Surrogate-model predictions for possibly hypothetical materials

A terbium atom occupying a bismuth lattice site in Bi$_{4}$Sb$_{2}$Te$_{6}$O$_{3}$ [P4$_{1}$2$_{1}$2, no. 92] was studied in an ML model of the study of a defect (r2SCAN+rVV10, against HSE06's band edges) (remark: further charges may be stable), where its defect formation enthalpy at mid-gap E$_{F}$ under the growth conditions most favourable to the defect equals 1.08 eV. Ca$_{3}$Pt$_{2}$O$_{7}$ [Cc, no. 9] was studied in ML-r2SCAN, where its predicted E$_{g}$ equals 1.19 eV. Within ML-r2SCAN, HfCr$_{6}$Al$_{6}$ [Immm, no. 71] is found to have a predicted E$_{g}$ of 0.00 eV. Within ML-HSE06 with spin-orbit coupling where it matters, over all directions, KBiCl$_{4}$ [I4$_{1}$/a, no. 88] is found to have a conduction-band effective mass of 1.97 m0. Within ML-r2SCAN+rVV10, the (110) chalcopyrite CaGeN$_{2}$ surface is found to have an E$_{vac}$ − E$_{VBM}$ of 4.53 eV. Within ML-r2SCAN+rVV10, SrO-La$_{2}$O$_{3}$-ZrO$_{2}$-HfO$_{2}$ glass (30.4 mol% ZrO$_{2}$, 17 mol% La$_{2}$O$_{3}$ and 16.4 mol% HfO$_{2}$, balance SrO) (remark: a learned potential made the glass) is found to have a density of 5.86 g/cm^3. Within an ML model of a dielectric-dependent hybrid + SOC, the PbHfO$_{3}$–LaLu$_{0.25}$Sc$_{0.75}$O$_{3}$ heterointerface (substrate: BaHf$_{0.75}$Ti$_{0.25}$O$_{3}$(001)) (remark: this method failed a lab check) is found to have a VBO (PbHfO$_{3}$ relative to LaSc$_{0.75}$Lu$_{0.25}$O$_{3}$) of 0.52 eV. Ca$_{2}$Hf$_{2}$Sc$_{2}$Nb$_{5}$Ag$_{7}$ [P$\bar{6}$m2, no. 187] was studied in ML-r2SCAN, where its shear modulus μ equals 32.7 GPa. Within ML-LDA, La$_{3}$Ti$_{4}$V$_{8}$S$_{24}$ [P4/m, no. 83] is found to have a predicted E$_{g}$ of 0.00 eV. Within ML-r2SCAN+rVV10, LiYZr$_{2}$Sb$_{4}$ [R$\bar{3}$m, no. 166] is found to have a shear modulus μ of 31.7 GPa. the PdBi$_{2}$/monolayer ZrNCl contact was studied in ML-r2SCAN+rVV10, where its unrelaxed work of separation W$_{sep}$ equals 0.29 J/m2. Within ML-r2SCAN+rVV10, CuAu(101) on MoO2(−101) (tugarinovite structure) (remark: this method failed a lab check) is found to have a separation work of 0.84 J/m2.